Surrogate-model predictions for materials that may not exist.

Compound; Space group; Theory; Formation enthalpy [eV atom⁻¹]
Mg2Al2Co2NiPt; Amm2; ML-r2SCAN; -0.43
InSnTe; R-3m; ML-vdW-DF3-opt2; -0.15